Rh1 Zn5 Zr6 [Immm] was studied in ML-DFT (r2SCAN), where its ρ × λ (best axis) equals 23 ×10⁻¹⁶ Ω m².

Within ML-r²SCAN+rVV10, Cu1 N2 Zn2 [I4/mmm] is found to have a μ_0M of 0.02 T.

A neutral Te vacancy in NaMnCaYTe4 [R3m] was studied in ML-r²SCAN+rVV10, where its ΔM_tot per vacancy equals 0.00 μB.

BaAgNbSe4 [P21/m] was studied in ML-r²SCAN + SOC, where its valence-band spin splitting Δ_v equals 0.0 meV.

Co(0001) bonded to Nb2C(01−11) was studied in ML-r²SCAN+rVV10, where its equilibrium interface separation d_eq equals 2.0 Å.

Within ML-r²SCAN shifted to the HSE06 gap, Ba1 C1 Ca1 F2 O3 [P6_3/m] is found to have a predicted E_onset − E_g of 0.32 eV.

Within ML-DFT (r2SCAN), Ga2 Ge1 Ir2 Ti3 V1 [Amm2] is found to have a ρλ along the worst axis of 82 ×10⁻¹⁶ Ω m².

Within ML-DFT (r2SCAN), a neutral missing Ca atom in calcium metasilicate (CaSiO3) [C2/c] (Ca-rich) is found to have a ΔE_f without atomic relaxation of 12 eV.